Estimates from a network trained on simulations for real and hypothetical materials (not calculations)

[ML-r2SCAN] Pr4Nb12C2N13 (space group P-3m1), (01-13) surface: vacuum work function = 3.0 eV
[ML-G0W0 with spin-orbit coupling] rubidium sodium telluride Rb3NaTe2 (space group #72): estimated bandgap = 3.4 eV
[ML-r2SCAN] hafnium iridium palladium telluride Hf3Ir2PdTe3 (space group #113), (101) surface plane: E_surf = 1.1 J/m2
[ML-HSE06] zirconium aluminum nitride Zr2AlN (space group #59): estimated bandgap = 0.0 eV
[ML-r2SCAN] Pd3V2Sn4 (space group P-3m1), (0001) surface: E_surf = 0.8 J/m2
[ML-r2SCAN] Nb3Al on amorphous HfSiO4 (remark: a learned potential made the glass; this method failed a lab check): effective work function (EWF) = 4.1 eV
[ML-r2SCAN with HSE06's shift] amorphous Al0.64B0.14Te0.11Zr0.11O1.61 (remark: a learned potential made the glass; this method failed a lab check): estimated Tauc band gap = 4.7 eV
[ML-r2SCAN] C2H4BrN3 (space group P21/c): r2SCAN-calculated ε_inf = 2.9
[ML-r2SCAN+rVV10] YZr2Tl2GaI10 (space group Ibam): modulus of rigidity = 9 GPa
[ML-HSE06 with spin–orbit coupling] In0.5Al0.25Ga0.25As/In0.25Al0.25Ga0.5P0.5625Sb0.4375, pseudomorphic on InP(001) (remark: this method failed a lab check): CBO (second layer relative to the first layer) = 0.6 eV
[ML-r2SCAN with HSE06 band edges] Li2HgIn2S5 (space group Cm), In on Li's site (remark: further charges may be stable): (0/+) CTL above the VBM = 2.0 eV
[ML-r2SCAN] amorphous Ti0.65Si0.35Ox (remark: a learned potential made the glass): formation energy per atom (ΔEf) = -2.9 eV atom⁻¹
[ML-r2SCAN+rVV10] amorphous Hf0.65Y0.19Zr0.16O1.9 (remark: a learned potential made the glass): density (d) = 8.1 g cm⁻³
[ML-HSE06] K4SnO4 (space group P-1), Al on Sn's site (remark: further charges may be stable): (-/0) CTL above the VBM = 1.9 eV
[ML-r2SCAN] MnCo12Sn3Rh (space group Pm-3m), (111) surface: E_surf = 1.7 J/m2
[ML-r2SCAN with HSE06 band edges] CuGaO2 (space group R-3m), Mg on Cu's site (remark: further charges may be stable): (0/+) CTL above the VBM = 2.3 eV
[ML-r2SCAN with HSE06's shift] amorphous Ge0.52Si0.29Te0.19 (remark: a learned potential made the glass; this method failed a lab check): estimated Tauc band gap = 0.6 eV
[ML-r2SCAN+rVV10 with HSE06 band edges] cubic CdSe(110) deposited on zinc-blende BN(110): VBO (film relative to the substrate) = 1.3 eV
[ML-r2SCAN+rVV10] cesium potassium lanthanum bromide Cs2KLaBr6 (space group #14): formation energy per atom = -2.2 eV atom⁻¹
[ML-r2SCAN+U] K2UTiCoSO10 (space group I4/mmm): valence-band hole effective mass = 7 m_0
[an ML model of a dielectric-dependent hybrid with spin–orbit coupling] Sr0.5Pb0.5TiO3/K0.5Na0.5NbO3, pseudomorphic on SrTiO3(001) (remark: this method failed a lab check): CBO (second layer relative to the first layer) = -0.6 eV
[ML-r2SCAN with HSE06 band edges] BaMnAsF (space group #129), substitutional Y impurity at the Ba site, at the chemical potential limit most favorable to the defect (remark: further charges may be stable): formation energy (EF = Eg/2) = 0.9 eV
[ML-r2SCAN] yttrium nickel silicide YNiSi2 (space group #63), Ni_Si + Si_Ni antisite pair, charge: 0: formation energy of a close antisite pair = 0.8 eV
[ML-r2SCAN] HfTa2N3 (space group C2/m): modulus of rigidity = 164 GPa